{"compound": "orthorhombic perovskite-type LaScO₃(010) with a Mo(110) overlayer", "method": "ML-r2SCAN+rVV10 with HSE06 band edges", "electron barrier [eV]": 2.3}
{"compound": "berlinite-type GaPO₄(011̄2) with a Cd(0001) overlayer", "method": "ML-r2SCAN+rVV10 with HSE06 band edges", "electron barrier [eV]": 2.3}
{"compound": "wolframite-type ZnWO₄(010) with a TiN(001) overlayer", "method": "ML-r2SCAN+rVV10 with HSE06 band edges", "electron barrier [eV]": 0.2}
{"compound": "SrO-terminated cubic perovskite-type SrTiO₃(001) with a Ru(0001) overlayer", "method": "ML-r2SCAN+rVV10 with HSE06 band edges", "electron barrier [eV]": 1.3}
{"compound": "zircon-type YVO₄(110) with a Pd(111) overlayer", "method": "ML-r2SCAN+rVV10 with HSE06 band edges", "electron barrier [eV]": 0.8}
{"compound": "SnO2-terminated cubic perovskite-type BaSnO₃(001) with a Mo(110) overlayer", "method": "ML-r2SCAN+rVV10 with HSE06 band edges", "electron barrier [eV]": -0.6}
{"compound": "molybdite-type MoO₃(100) with a Tl(0001) overlayer", "method": "ML-r2SCAN+rVV10 with HSE06 band edges", "electron barrier [eV]": 0.4}
{"compound": "rutile-type ZnF₂(110) with a Ta(110) overlayer", "method": "ML-r2SCAN+rVV10 with HSE06 band edges", "electron barrier [eV]": 1.4}
{"compound": "Ti-terminated tetragonal perovskite-type PbTiO₃(100) with a NiAl(110) overlayer", "method": "ML-r2SCAN+rVV10 with HSE06 band edges", "electron barrier [eV]": 0.6}
{"compound": "Mg-terminated cubic perovskite-type KMgF₃(001) with an Os(0001) overlayer", "method": "ML-r2SCAN+rVV10 with HSE06 band edges", "electron barrier [eV]": 5.1}
{"compound": "Sr-terminated orthorhombic perovskite-type SrZrO₃(101) with a Zn(0001) overlayer", "method": "ML-r2SCAN+rVV10 with HSE06 band edges", "electron barrier [eV]": 1.8}
{"compound": "valentinite-type Sb₂O₃(100) with a Cd(0001) overlayer", "method": "ML-r2SCAN+rVV10 with HSE06 band edges", "electron barrier [eV]": 1.0}
{"compound": "scheelite-type SrMoO₄(001) with a K(110) overlayer", "method": "ML-r2SCAN+rVV10 with HSE06 band edges", "electron barrier [eV]": 0.3}
{"compound": "fluorite-type ThO₂(110) with a Pt₃Sn(111) overlayer", "method": "ML-r2SCAN+rVV10 with HSE06 band edges", "electron barrier [eV]": 3.7}
{"compound": "orthorhombic perovskite-type SrHfO₃(001) with a Mo(110) overlayer", "method": "ML-r2SCAN+rVV10 with HSE06 band edges", "electron barrier [eV]": 1.4}
{"compound": "orthorhombic perovskite-type YAlO₃(001) with a CuPd(110) overlayer", "method": "ML-r2SCAN+rVV10 with HSE06 band edges", "electron barrier [eV]": 3.9}
{"compound": "calcite-type CaCO₃(101̄4) with a Ni(111) overlayer", "method": "ML-r2SCAN+rVV10 with HSE06 band edges", "electron barrier [eV]": 3.7}
{"compound": "SiC(110) (zinc blende type) with a Ni(001) overlayer", "method": "ML-r2SCAN+rVV10 with HSE06 band edges", "electron barrier [eV]": 0.7}
{"compound": "orthorhombic perovskite-type NaTaO₃(010) with a Pd(111) overlayer", "method": "ML-r2SCAN+rVV10 with HSE06 band edges", "electron barrier [eV]": 1.1}
{"compound": "olivine-type Mg₂SiO₄(100) with a Cr(110) overlayer", "method": "ML-r2SCAN+rVV10 with HSE06 band edges", "electron barrier [eV]": 2.7}
{"compound": "rutile-type ZnF₂(110) with a Ni(001) overlayer", "method": "ML-r2SCAN+rVV10 with HSE06 band edges", "electron barrier [eV]": 1.7}
{"compound": "spinel-type MgAl₂O₄(001) with an Os(0001) overlayer", "method": "ML-r2SCAN+rVV10 with HSE06 band edges", "electron barrier [eV]": 3.7}
{"compound": "orthorhombic perovskite-type LaScO₃(010) with a Ga(010) overlayer", "method": "ML-r2SCAN+rVV10 with HSE06 band edges", "electron barrier [eV]": 2.6}
{"compound": "scheelite-type PbWO₄(001) with an Ag(001) overlayer", "method": "ML-r2SCAN+rVV10 with HSE06 band edges", "electron barrier [eV]": 1.1}